At the ML-PBEsol level, Al2Y5N8 in I4/mmm shows a bulk modulus of 167 GPa.
According to ML-r²SCAN, Hf8C3As2N3 in P-3m1 has a predicted band gap of 0.0 eV.
According to ML-r²SCAN, amorphous Si80Y11Mg9 oxide (remark: a learned potential made the glass) has a predicted gap with tail states of 4.7 eV.
According to ML-r2SCAN with HSE06 band edges, N at the S position in wurtzite-stannite CZTS (remark: further charges may be stable) has a transition level above valence band (0/-1) of 0.4 eV.
At the ML-r²SCAN level, LaNi2Al2 in C2/m shows a bulk modulus of 90 GPa.
According to ML-HSE06, a (111)-oriented surface of cubic cesium zirconium iodide (from the bulk band edges) has an ionization potential of 6.1 eV.
At the ML-r²SCAN level, the (100) surface of BiZr5 in Cmmm shows a work function of 3.8 eV.
At the ML-r2SCAN+rVV10 with HSE06 band edges level, the orthorhombic ZnGeN2 (010)/monoclinic LuNbO4 (010) interface shows a valence offset (film less substrate) of 1.7 eV.
At the ML-r2SCAN+rVV10 level, BaTe2O4F2·H2O in C2/c shows an energy of formation of -1.9 eV per atom.
At the ML-r2SCAN+rVV10 level, hexagonal Sc5Ge3 (0001) deposited on TiO2 (101) (P42/mnm) (remark: this method failed a lab check) shows a work of separation of 2.5 J/m².
At the ML-PBEsol level, TiTa3C in Pmn21 shows a predicted band gap of 0.0 eV.
According to ML-r2SCAN+rVV10, C6HN2OS4 in Fdd2 has a predicted band gap of 0.2 eV.
At the ML-r²SCAN level, the neutral Sr vacancy in Sr5Bi4P4Pd4Pt2 in Pmmm (Sr-rich regime) shows a defect formation energy of 3.8 eV.
According to ML-HSE06 + spin-orbit coupling, the In0.5625Al0.3125Ga0.125As/In0.3125Ga0.6875As0.9375Sb0.0625 heterojunction, strained to InP (001) (remark: this method failed a lab check) has a hole barrier from the first layer into the second of -0.3 eV.
At the ML-r2SCAN, quasi-harmonic to first order level, CaYP7O20 in C2/c shows a mean linear thermal expansion at 300 K by r2SCAN of 7 10⁻⁶/K.
According to ML-r²SCAN, C18H11IN2O in P-1 has a hole mass of 7 m_e.